Machine-learning estimates, not calculations

surrogate r²SCAN+rVV10 gives cubic Th(100) grown on orthorhombic V₆Si₅(010) a work of separation of 3.1 J/m².
surrogate r²SCAN+rVV10 predicts that cubic InP(110) grown on monoclinic Ga₄GeO₈(001) has a work of separation of 0.6 J/m².
surrogate r²SCAN+rVV10 predicts that tetragonal Ti₅Se₄(100) grown on cubic KMgH₃(110) (remark: this method failed a lab check: work of separation) has a work of separation of 0.8 J/m².
surrogate r²SCAN+rVV10 predicts that cubic PrMg(111) grown on hexagonal Ti₂GaN(0001) has a work of separation of 2.6 J/m².
surrogate r²SCAN+rVV10 gives the rutile-structured GeO₂(101)/K(110) interface (remark: this method failed a lab check: a work of adhesion's change between two substrates) a work of separation of 1.3 J/m².
surrogate r²SCAN+rVV10 gives cubic HoRh(110) grown on orthorhombic Pt₂Ge₃(100) a work of separation of 3 J/m².
surrogate r²SCAN+rVV10 gives Pnma ZrGe(110) on Fm-3m Ar(100) (remark: this method failed a lab check: work of separation) a work of separation of 0.1 J/m².
surrogate r²SCAN+rVV10 predicts that cubic Mo₃Ga(110) grown on cubic Ag(110) has a work of separation of 3.3 J/m².